Rough figures, taken from calculations and perturbed at random

| formula | space group | system | theory | remark | result |
|---|---|---|---|---|---|
| GaN | P63mc | Al migration by the interstitial mechanism, wurtzite, charge +1 | approximate HSE06 | - | diffusion barrier (within the (0 0 1) plane) 1.02 eV |
| HfO2 | - | interstitially diffusing W with charge +6, polar orthorhombic | approximate r2SCAN | - | hopping barrier for long-range diffusion (along [0 0 1]) 2.76 eV |
| LaAlO3 | R-3c | Cu_int in the +2 charge state, rhombohedral, unpaired electrons: 1 | approximate r2SCAN | - | migration energy (in all three dimensions) 2.45 eV |
| hexagonal La2O3 | - | mobile interstitial He carrying total charge 0 | approximate r2SCAN | The lowest form's or the saddle's largest moves, in the smaller cell and then in HSE06, add up to over 0.8 Å, so HSE06's value is less sure | rate-limiting migration barrier (within the (0 0 1) plane) 1.28 eV |
| ZnSe | F-43m | S_Se–V_Se pair, q = +2, zinc-blende | approximate r2SCAN | - | hopping barrier for long-range diffusion (in all three dimensions) 1.64 eV |
| zinc-blende GaSb | - | Mg(Ga) diffusing via V(Ga) [-4] | approximate r2SCAN | The guest and the vacancy have formal charges of one sign, so they may repel, and be kept together only by the definition; In r2SCAN a form with the empty site further from the guest, or the host further rearranged, lies up to 0.1 eV below the lowest compact form; The r2SCAN search in 128 sites also met a path whose top is at only about 1.6 eV | energy barrier for diffusion (excluding formation) (in all three dimensions) 2.21 eV |
| Y2O3 | Ia-3 | +6 state of W(i), bixbyite | approximate HSE06 | In r2SCAN a form with the displaced host atom further from the guest, or the host further rearranged, lies up to 0.9 eV below the lowest compact form | kinetic barrier to long-range diffusion (in all three dimensions) 1.76 eV |
| silicon | - | Al_i, q = +1 | approximate r2SCAN | - | migration enthalpy (at least along [1 0 -1]) 1.07 eV |